These calculated values have been blurred a little, so none is exact

With approximate HSE06, we obtain for the Ga_{Mg}-Sc_{Mg} complex in MgO a transition level above valence band (0/-1) of 6.47 eV.

Calculations on the P_{Si}-Si_{i} complex in Si with approximate HSE06 (remark: P_Si–Si_i(+1) has rearranged away from the named sites; P_Si–Si_i(0) has rearranged away from the named sites) yield a transition level above valence band (+1/0) of 0.12 eV.